# ML estimates

| compound | space group | system | method | remark | trap level E_t − E_v (-/0) [eV] |
|---|---|---|---|---|---|
| ZrSe2 | Pnma | phosphorus substitutional on selenium | ML-HSE | further charges may be stable | 0.19 |
| Ag2AlGaS4 | I-4 | Ag vacancy | ML-HSE | further charges may be stable | 0.16 |
| As2Se3 | P21/c | germanium substitutional on arsenic | ML-HSE | further charges may be stable | 0.80 |
| Ca3ZrSi2O9 | P21/c | Gd on Ca's site | ML-HSE | further charges may be stable; 4f levels left out | 5.99 |
| KNaCrO4 | P3m1 | potassium vacancy | ML-r2SCAN with HSE06 band edges | further charges may be stable | 1.33 |
| ZrO2 | P21/c | aluminum substitutional on zirconium | ML-r²SCAN | further charges may be stable | 0.98 |
| Pb(OH)Cl | C2/m | nitrogen substitutional on oxygen | ML-r2SCAN+rVV10 with HSE06 band edges | further charges may be stable | 1.18 |
| Y2O3 | Pnma | calcium substitutional on yttrium | ML-r2SCAN with HSE06 band edges | further charges may be stable | 0.76 |